Estimated by a model fitted to DFT

ML-HSE06 gives the (C_{Ga}–Mnᵢ) defect complex in GaSb (remark: shallow levels aren't counted) a (0/-) defect level above the top of the valence band of 0.76 eV.
ML-predicted HSE06 gives the (V_{Si}–Naᵢ) defect complex in Si an E_bind for V_{Si} (q = -1) + Naᵢ (q = +1) ⇌ (V_{Si}–Naᵢ) (q = 0) (energy cost of separating the pair) of 1.02 eV.
surrogate HSE06 predicts that Ti on Al's site next to interstitial Co in α-Al2O3 (R-3c) has an E_bind for Ti_{Al} (q = 0) + Coᵢ (q = +1) ⇌ (Ti_{Al}–Coᵢ) (q = +1) (energy cost of separating the pair) of 0.42 eV.
ML-HSE06 gives As on C's site next to Te on C's site in C (Fd-3m) an E_bind for As_{C} (q = 0) + Te_{C} (q = 0) + e⁻ ⇌ (As_{C}–Te_{C}) (q = -1) (energy cost of separating the pair) of 1.7 eV.
ML-estimated r2SCAN predicts that V_{O}-mediated S_{O} diffusion in ZrO₂ (P2₁/c, no. 14) (monoclinic, doubly negative) has a migration barrier of 3.01 eV.
ML-HSE06 predicts that the (In_{Y}–Clᵢ) defect complex in C-type Y₂O₃ (remark: shallow levels aren't counted) has a (2+/+) defect level above the top of the valence band of 0.45 eV.
ML-HSE06 gives Lu on In's site next to S on O's site in bixbyite In2O3 (Ia-3) (remark: shallow levels aren't counted) a (4+/2+) defect level above the top of the valence band of 0.86 eV.
surrogate r2SCAN predicts that V_{Zr}-mediated Mg_{Zr} diffusion in ZrN (Fm3̄m, no. 225) (rock-salt) has a migration barrier of 3.59 eV.
ML-HSE06 predicts that Ni on Al's site next to a vacancy of As in zinc-blende AlAs (F-43m) (remark: shallow levels aren't counted) has a (2+/0) defect level above the top of the valence band of 0.56 eV.
estimated HSE06 gives the (Be_{La}–V_{O}) defect complex in hexagonal La₂O₃ an E_bind for Be_{La} (q = -1) + V_{O} (q = 0) ⇌ (Be_{La}–V_{O}) (q = -1) (energy cost of separating the pair) of 0.2 eV.
ML-estimated HSE06 gives In on Ge's site next to Zn on Ge's site in rutile GeO2 (P42/mnm) (remark: shallow levels aren't counted) a (0/-) defect level above the top of the valence band of 0.7 eV.
ML-HSE06 gives Ca on Ga's site next to Y on Ga's site in wurtzite GaN (P63mc) an E_bind for Ca_{Ga} (q = 0) + Y_{Ga} (q = 0) ⇌ (Ca_{Ga}–Y_{Ga}) (q = 0) (energy cost of separating the pair) of -0.01 eV.
ML-HSE06 gives the (Fe_{Si}–Hf_{Si}) defect complex in alpha-quartz SiO₂ (P3₂21, no. 154) (remark: shallow levels aren't counted) a (0/-) defect level above the top of the valence band of 2.52 eV.
surrogate HSE06 gives the (Ti_{Al}–Oᵢ) defect complex in AlN an E_bind for Fermi level in the middle of the gap (energy cost of separating the pair) of 1.41 eV.
estimated HSE06 gives the (Zr_{W}–Fᵢ) defect complex in 2H-WS₂ (P6₃/mmc, no. 194) (remark: shallow levels aren't counted) a (2-/3-) defect level above the top of the valence band of 1.07 eV.
ML-estimated HSE06 gives the (Si_{Hf}–Kᵢ) defect complex in HfO₂ (Pca2₁, no. 29) an E_bind for neutral pair from neutral constituents (energy cost of separating the pair) of 1.74 eV.